Estimated by a model fitted to DFT

| formula | space group | system | functional | remark | result |
|---|---|---|---|---|---|
| wurtzite GaN | P63mc | hafnium atom occupying a gallium site paired with a fluorine interstitial | ML-predicted HSE06 | - | binding energy (positive if they attract) (Hf_Ga(+1) + F_i(0) → Hf_Ga–F_i(+1)) 0.58 eV |
| m-ZrO2 | - | Sr on Zr's site next to interstitial C | ML-predicted HSE06 | shallow levels aren't counted | +2/-1 level, VBM-referenced 3.21 eV |
| Hf0.5Zr0.5O2 in hafnia's polar orthorhombic form, with Hf and Zr in alternate (001) planes | - | indium at a hafnium site next to lithium at a hafnium site | surrogate HSE06 | shallow levels aren't counted | transition level above valence band (0/-1) 1.12 eV |
| 2H-AlN | - | Zr at a site normally held by Al adjacent to the Fe interstitial | ML-HSE06 | - | binding energy for all-neutral constituents 0.84 eV |
| In0.5Ga0.5As, with In and Ga in alternate (001) planes (the real alloy is mostly random) | - | nearest-neighbour pair of P on the Ga sublattice and a vacant In site | surrogate HSE06 | - | charge-conserving binding energy for P_Ga(+2) + v_In(-1) → P_Ga–v_In(+1) 0.85 eV |
| diamond-cubic Ge | - | extra Cr atom between lattice sites with a single K interstitial as its nearest neighbour | surrogate HSE06 | shallow levels aren't counted | transition level below conduction band (+2/+1) 0.38 eV |
| β-Si3N4 | - | complex of N on the Si sublattice and Li on the Si sublattice at nearest-neighbour separation | ML-predicted HSE06 | shallow levels aren't counted | 0/-1 charge-state transition energy above the VBM 1.51 eV |
| monoclinic HfO2 | - | Ni_Hf-Co_i pair | surrogate HSE06 | - | binding energy (positive if they attract) (Ni_Hf(-2) + Co_i(+2) → Ni_Hf–Co_i(0)) 1.89 eV |